Surrogate-model predictions

a film of Pt(100) on Ti6Ge5(010) was studied in ML-estimated r²SCAN+rVV10, where its work of separation equals 4.93 J m-2. Within ML-estimated r²SCAN+rVV10, a film of Na(100) on ScGe(010) is found to have a work of separation of 0.65 J m-2. P-43m Cu3TaSe4(110) on F-43m ScAuSn(110) was studied in ML-estimated r²SCAN+rVV10, where its work of separation equals 1.13 J m-2. Within ML-estimated r²SCAN+rVV10, Pm-3m HfIr3(111) on R-3c AlF3(0001) (remark: this method failed a lab check: work of separation) is found to have a work of separation of 1.34 J m-2.